The following values are all machine-learning estimates of the named functional's results, rather than calculations or measurements. Some random noise has been added.

The ML-estimated r2SCAN+rVV10 interfacial work of separation for the Pb(111)/V-ended 211 MAX-type V2AlC(0001) stack with F at 0.44 monolayer coverage between the layers (remark: this method has passed no lab check, and failed one on pairs that react) is about 1.4 J/m².
Property: relaxed separation work (lower of the values for leaving the impurity on the film or on the substrate); system: Mo(110) bonded to Co-ended CoSi(111) (FeSi structure) with 11.1 S atoms per square nanometre in between (remark: not checked against measurements); ML-estimated r2SCAN value: 0.8 J/m².
In the ML-estimated r2SCAN+rVV10 description of Bi(0001) bonded to ζ-Fe2N-type Mo2C(111) with 8.8 F atoms per square nanometre in between (remark: this method has passed no lab check, and failed one on pairs that react), the film-substrate work of separation (including relaxation, with the impurity remaining on the surface where it is more stable) is 0.51 J/m2.
The table lists the ML-estimated r2SCAN+rVV10 work of separation for an overlayer of Tl(0001) on CrB-type NbB(111) with C at a coverage of 1/4 ML at the buried interface (remark: this method has passed no lab check, and failed one on pairs that react) as about 1.4 J/m².
Property: relaxed adhesion energy (work per area to split the interface, minimized over which surface keeps the impurity); system: an interface holding N at a coverage of 0.50 ML between TiAl(101) and HfO2(-111) (baddeleyite structure) (remark: this method failed a lab check: a work of adhesion's change between two substrates); ML-estimated r2SCAN+rVV10 value: 1.6 J/m².
For Ru(0001) on Zr-ended CaZrO3(010) (orthorhombic perovskite structure) with F at a coverage of 0.80 ML trapped beneath the film (remark: this method failed a lab check: a work of adhesion's change between two substrates), the separation energy per unit area (after relaxation, impurity kept on the side that minimizes the energy) expected from ML-estimated r2SCAN+rVV10 is 2.0 J/m².
The value we adopt for the ML-estimated r2SCAN+rVV10 interfacial work of separation of an overlayer of CuPd(110) on Sr-ended SrVO3(001) (cubic perovskite structure) with 11.0 H atoms per square nanometre at the buried interface (remark: this method has passed no lab check, and failed one on pairs that react) is 1.2 J/m².
Evaluating the work of separation for cubic perovskite-type KTaO3(110) coated with Rh(111), with 0.55 ML of N at the boundary (remark: this method failed a lab check: a work of adhesion's change between two substrates) with ML-estimated r2SCAN+rVV10 gives 0.4 J/m².
The table lists the ML-estimated r2SCAN impurity-modified work of separation for Ir(001) on YVO4(100) (zircon structure) with 10.1 atoms of Cl per square nanometre trapped beneath the film (remark: not checked against measurements) as 0.0 J/m2.
The table lists the ML-estimated r2SCAN work of separation after relaxation for the W(110)-on-N-ended TaN(10-12) (tungsten carbide structure) interface carrying H impurities at 2.3e14 cm⁻² (remark: not checked against measurements) as about 3.16 J/m².
Note that the ML-estimated r2SCAN+rVV10 relaxed work of separation (impurity left on the energetically preferred surface) for an overlayer of TiAl(101) on Al-ended 211 MAX-type Ti2AlN(0001) with F at an areal density of 9.3 nm^-2 at the buried interface (remark: this method has passed no lab check, and failed one on pairs that react) is 0.7 J/m2.
